crystal	symmetry	system	theory	remark	result
Be2Ga2O5 on 4H-SiC	-	-	ML-r2SCAN with hybrid band edges	a learned potential made the glass; this method failed a lab check	conduction band discontinuity (barrier for electrons) 0.01 eV
orthorhombic CaYSi2	Pmn21, #31	neutral Y vacancy, in the yttrium-rich limit	ML-r2SCAN	-	formation enthalpy 3.38 eV
tetragonal MgZr3Au4	I4/mmm, #139	-	ML-r2SCAN	-	bare plasma frequency ωpl 4.30 eV
rhombohedral Fe8Al2Si	R-3m, #166	-	ML-r2SCAN	-	intraband plasma energy at the r2SCAN level 5.03 eV
tetragonal Rb2AgGa3F12	P-4m2, #115	-	ML-HSE06	-	estimated VBM–CBM gap 4.89 eV
NbS contact on H-terminated diamond (001)	-	-	ML-r2SCAN with HSE06 band edges	this method failed a lab check	Schottky barrier to the conduction band 4.86 eV
monoclinic Sn2Ti3O8(100) slab	C2/m, #12	-	ML-r2SCAN+rVV10	-	specific surface energy 0.23 J/m²
orthorhombic LiBaBiUO7(110) slab	Ama2, #40	-	ML-r2SCAN	-	specific surface energy 0.70 J/m²
SrRu4In12	Im-3	-	ML-r2SCAN	-	mean linear CTE at room temperature 11.3 10⁻⁶/K
Zr2HfB2	P4/mbm	-	ML-r2SCAN	-	bulk modulus B 162 GPa
amorphous SiO2/HfO2 gate stack with 75% Ag–25% Ca oxide dipole layer	-	-	ML-r2SCAN	a learned potential made the glass; this method failed a lab check; the HfO2 is largely crystalline	shift in threshold voltage -0.977 V
triclinic CeMgScTi3WN9	P-1, #2	-	ML-r2SCAN	-	conduction-band effective mass 3.6 m0